Machine-learning estimates, not calculations

When W migration by the interstitial mechanism in Al2O3 [R-3c] (corundum, charge +6) is calculated with surrogate r2SCAN, the migration barrier is 4.93 eV.